Formula	Symmetry	Method	Estimated lowest direct energy gap with spin–orbit effects [eV]
Rb₃La(PO₄)₂	#164	ML-HSE06	6.47